| Formula | Space group | Case | Theory | Remark | (0/-1) acceptor level above the valence band [eV] |
|---|---|---|---|---|---|
| TeSe | P1, triclinic | substitutional As on the Se site (AsSe) | ML-r2SCAN+rVV10 with HSE06 band edges | further charges may be stable | 0.1 |